Surrogate-model predictions for known or invented materials (not first-principles results)

- Mg₆Sn₂Ge (Immm): ML-DFT (r2SCAN) elastic shear modulus 38.5 GPa
- KSc₂₈Cu₇Ni₁₄Pt₇ (P-4m2): ML-DFT (r2SCAN) elastic shear modulus 38.3 GPa
- Lu₄FeCo₃N₄ (I-4m2): ML-DFT-PBEsol elastic shear modulus 93 GPa
- Hf₂Si₂Mo₃W₂ (I4/mmm): ML-DFT (r2SCAN) elastic shear modulus 111 GPa